ML-r2SCAN predicts that orthorhombic Sr8Si8PdAu7 (space group Pnma) has a minimum unscreened plasma energy over polarizations of 1.06 eV.

ML-r2SCAN predicts that tetragonal Mg2Ir4CuGa3 (space group P-4m2) has a minimum unscreened plasma energy over polarizations of 2.98 eV.

ML-r2SCAN predicts that cubic Zr10Al24Zn3Ir8 (space group Pm-3n) has a minimum unscreened plasma energy over polarizations of 1.98 eV.

ML-r2SCAN gives HfTh5S6 (space group I-4m2) a minimum unscreened plasma energy over polarizations of 3.96 eV.

ML-r2SCAN predicts that tetragonal TiZn6NiAg (space group P4/mmm) has a minimum unscreened plasma energy over polarizations of 3.72 eV.

ML-r2SCAN+rVV10 predicts that rhombohedral Sc2AsS (space group R-3m) has a minimum unscreened plasma energy over polarizations of 4.79 eV.

ML-r2SCAN gives rhombohedral BaO2Pt9 (space group R-3m) a minimum unscreened plasma energy over polarizations of 2.24 eV.

ML-r2SCAN predicts that tetragonal La3ZrZn4Pd4Au4 (space group I-4m2) has a minimum unscreened plasma energy over polarizations of 2.46 eV.

ML-r2SCAN predicts that rhombohedral HoPd4Al3 (space group R-3m) has a minimum unscreened plasma energy over polarizations of 5.04 eV.

ML-r2SCAN predicts that orthorhombic TiV11Co22Ru2 (space group Cmmm) has a minimum unscreened plasma energy over polarizations of 2.05 eV.

ML-r2SCAN predicts that monoclinic BaPdAu11 (space group C2/m) has a minimum unscreened plasma energy over polarizations of 4.04 eV.

ML-r2SCAN predicts that tetragonal LaAlSi2 (space group I4/mmm) has a minimum unscreened plasma energy over polarizations of 2.01 eV.

ML-r2SCAN gives hexagonal Ca7Zr7Co13As14Pt17 (space group P63/mmc) a minimum unscreened plasma energy over polarizations of 1.13 eV.

ML-r2SCAN gives orthorhombic CaLaY2S4 (space group Pmn21) a minimum unscreened plasma energy over polarizations of 3.14 eV.

ML-r2SCAN gives trigonal Ba3PdTe2O9 (space group P-3m1) a minimum unscreened plasma energy over polarizations of 0.93 eV.

ML-r2SCAN predicts that tetragonal Ag2CoSn (space group P4/mmm) has a minimum unscreened plasma energy over polarizations of 4.11 eV.

ML-r2SCAN+rVV10 predicts that trigonal Sr2Po (space group P-3m1) has a minimum unscreened plasma energy over polarizations of 0.93 eV.

ML-r2SCAN gives tetragonal ordered Hf0.5Zr4.5Zn (space group P4/mmm) a minimum unscreened plasma energy over polarizations of 2.59 eV.

ML-r2SCAN predicts that Ca6PdBi2 (space group P-62m) has a minimum unscreened plasma energy over polarizations of 1.04 eV.

ML-r2SCAN predicts that tetragonal YMgPdSn2 (space group I-4m2) has a minimum unscreened plasma energy over polarizations of 3.47 eV.

ML-r2SCAN predicts that hexagonal Ni4BiSb3 (space group P-6m2) has a minimum unscreened plasma energy over polarizations of 5.12 eV.

ML-r2SCAN gives hexagonal PrNiGa (space group P-62m) a minimum unscreened plasma energy over polarizations of 2.85 eV.

ML-r2SCAN predicts that rhombohedral Y8CP3Ge4 (space group R-3m) has a minimum unscreened plasma energy over polarizations of 1.85 eV.

ML-r2SCAN predicts that orthorhombic Ca8PdPt7Rh8 (space group Pnma) has a minimum unscreened plasma energy over polarizations of 2.17 eV.

ML-r2SCAN predicts that monoclinic Ca2Pd6S (space group C2/m) has a minimum unscreened plasma energy over polarizations of 2.87 eV.

ML-r2SCAN gives Th2Co5B4 (space group Fmmm) a minimum unscreened plasma energy over polarizations of 2.29 eV.

ML-r2SCAN predicts that rhombohedral Ta2TiC2 (space group R-3m) has a minimum unscreened plasma energy over polarizations of 3.14 eV.

ML-r2SCAN gives tetragonal Ba3LaCa2 (space group P4/mmm) a minimum unscreened plasma energy over polarizations of 1.50 eV.

ML-r2SCAN predicts that tetragonal Y2Co2C3 (space group P-4m2) has a minimum unscreened plasma energy over polarizations of 1.95 eV.

ML-r2SCAN gives Sr2MgZn3Ga4 (space group P-4m2) a minimum unscreened plasma energy over polarizations of 5.03 eV.

ML-r2SCAN predicts that triclinic Ba2CaMg12Ni3Pd18 (space group P1) has a minimum unscreened plasma energy over polarizations of 2.72 eV.

ML-r2SCAN gives Y8Co2Si2Sn3Ir2 (space group Imm2) a minimum unscreened plasma energy over polarizations of 1.13 eV.